Estimates, from a fitted model

For each compound: ML-estimated band gap [eV]; ML-estimated bulk modulus [GPa]; ML-estimated thermal conductivity [W/mK]; ML-estimated volume per atom [Å³ per atom]
V2Ag3Cu0.9Tl0.1Se12, 0.72 33 0.72 23.5
Pr2Sb2Cl2O7, 3.59 90 2.7 15.93
K0.7Rb0.3YTe2O6, 3.73 36 1.2 17.56
Cd3Al7Li5Ge3O22, 5.12 100 3.4 11.32
As0.9Ga0.11In0.89P0.1, 0.60 61 6.1 27.1
Zn0.95Hg0.05Te, 1.97 49 4.5 28.3
Eu1.5Bi0.5Pb2O7 (Fd-3m, no. 227), 2.09 150 2.0 14.25
Ba0.8Sr0.2Al2B2O7, 6.10 80 3.6 14.31
Cs2SnBr4.38Cl1.62, 3.27 10 0.53 34.6
SbB6, 2.88 150 48 10.14
Pb0.32Fe0.68Se, 0.49 35 1.6 22.5
FeSc3Rb3S7, 1.66 47 1.5 24.2
HfK2S4Pb (C2/c, no. 15), 1.95 35 0.9 26.3
Ca0.1Co0.9TiO3 (R-3, no. 148), 1.99 200 3.4 10.22
RbDy2Ag3S5, 2.33 56 0.74 23.2
LiAs2CuSe4, 1.23 30 1.1 22.6